Approximate values from a learned model for known or invented materials.

According to ML-r²SCAN, CaAs3 (Amm2) (remark: without LO-TO splitting) has a highest-frequency Γ mode without LO–TO splitting of 263 cm-1. According to ML-r2SCAN+rVV10, Y3ScCdS7 (C2/c) (remark: without LO-TO splitting) has a highest-frequency Γ mode without LO–TO splitting of 354 cm-1. At the ML-r2SCAN+U level, Ca2FeWO6 (P-1) (remark: without LO-TO splitting) shows a highest-frequency Γ mode without LO–TO splitting of 813 cm-1. At the ML-r2SCAN+rVV10 level, Sr3Se2Te (P-3m1) (remark: without LO-TO splitting) shows a highest-frequency Γ mode without LO–TO splitting of 184 cm-1. According to ML-r2SCAN+rVV10, ordered BaTe0.75Se0.25 (P2/c) (remark: without LO-TO splitting) has a highest-frequency Γ mode without LO–TO splitting of 130 cm-1. According to ML-r2SCAN+rVV10, Ra2Cu2Ca2O (P63/mmc) (remark: without LO-TO splitting) has a highest-frequency Γ mode without LO–TO splitting of 358 cm-1. According to ML-r2SCAN+U, Sr4TiMn2Co2O13 (Ccc2) (remark: without LO-TO splitting) has a highest-frequency Γ mode without LO–TO splitting of 781 cm-1. According to ML-r2SCAN+rVV10, HfTeO4 (C2/m) (remark: without LO-TO splitting) has a highest-frequency Γ mode without LO–TO splitting of 799 cm-1. According to ML-r²SCAN, FrNa2Sr3SbTe3S13 (Pm) (remark: without LO-TO splitting) has a highest-frequency Γ mode without LO–TO splitting of 395 cm-1. According to ML-r²SCAN, Mg2Ti6Ni5Se12S8 (P4/mmm) (remark: without LO-TO splitting) has a highest-frequency Γ mode without LO–TO splitting of 418 cm-1. According to ML-r²SCAN, U2Tl4CrNi3S8 (Immm) (remark: without LO-TO splitting) has a highest-frequency Γ mode without LO–TO splitting of 350 cm-1. At the ML-HSE06 level, strontium orthotellurate (P21/c) (remark: without LO-TO splitting) shows a highest-frequency Γ mode without LO–TO splitting of 725 cm-1. According to ML-r²SCAN, BaAg2RuF8 (P2/m) (remark: without LO-TO splitting) has a highest-frequency Γ mode without LO–TO splitting of 575 cm-1. At the ML-r²SCAN level, NbFeCoSi (R-3m) (remark: without LO-TO splitting) shows a highest-frequency Γ mode without LO–TO splitting of 357 cm-1. According to ML-r2SCAN+U, TiO(SO3) (R-3m) (remark: without LO-TO splitting) has a highest-frequency Γ mode without LO–TO splitting of 1061 cm-1. According to ML-r2SCAN+rVV10, CdIn2GeAs4 (I-42m) (remark: without LO-TO splitting) has a highest-frequency Γ mode without LO–TO splitting of 261 cm-1.